## cesium rubidium gold oxide (Cs5Rb4AuO) [Cmcm, #63]
ML-DFT (r2SCAN) results
formation energy: -0.33 eV/atom

## Cr3Si on Cd2SeTe(110)
ML-DFT (r2SCAN) results
interface energy: 2.09 J/m²

## AgLaSeS [Cmc2_1, #36], (1 1 0) face, from the bulk band edges
ML-DFT (r2SCAN) results
ionization potential: 5.24 eV

## KNbO3/YInO3 on KTa0.5Nb0.5O3(001)
an ML model of a dielectric-dependent hybrid with spin–orbit coupling results
remark: this method failed a lab check
hole barrier from the first layer into the second: 0.02 eV

## Ti-Cr compound TiCr4 [C2/m, #12], (1 1 1) face
ML-DFT (r2SCAN) results
surface energy: 2.47 J/m2

## ordered Ba1.5Sr1.5SbN [P6_3/mmc, #194], C incorporated on the Sb sublattice
ML-hybrid DFT (HSE06) results
remark: further charges may be stable
transition level above valence band (+1/0): 0.47 eV

## AlK2AgSiS5 [Cc, #9]
ML-DFT (r2SCAN) results
electronic permittivity by r2SCAN: 3.98

## 2L-LuBr(OH)2 (SG 62)
ML-r2SCAN+rVV10 results
remark: this method failed a lab check
work of separation: 0.747 J/m²